Estimates for ideal, clean interfaces

crystal  method  remark  work of separation [J/m²]
SrHCl (001) on a NdB3O6 (10-1) substrate  estimated r²SCAN+rVV10  -  0.32
ZrSi2 (001) on a TmAu (110) substrate  estimated r²SCAN+rVV10  -  2.59
AuSn (10-10) on a tetragonal GeO2 (100) substrate  estimated r²SCAN+rVV10  this method failed a lab check: work of separation  0.61
SrPd2 (111) on a SrTl (100) substrate  estimated r²SCAN+rVV10  -  1.82